Estimates, from a fitted model

compound | ML-estimated temperature of fusion [K]
TaC0.799O0.141 (Fm-3m, no. 225): 3467
RuO4 (C2/c): 327
HoCd (Pm-3m, no. 221): 1462
SmLu2Ge2BO10: 1866
Ho26In9Rh8: 1322
Na3MnBr5: 732
Br6Sn4Se: 595
ErCu4Ag: 1300
YbGe2: 1291
MnGe2: 1030
YHo3S6: 1860
CuSrTe2: 1199
Ca2Pd: 1033
K4Sr3Ge7Se19: 933
ScH3 (C2/m, no. 12): 1208
NbSnPd: 1554
ZrAlPt: 1954
RbVF4: 1135
Cl9GaTeTl2: 532
Zr2Ta2O9: 2296
HfPd2: 1975
Ba3Nb2GeO10: 1806
Ca0.79Ba0.21Cl2: 1005
K2Nd3FeCl2O14: 1153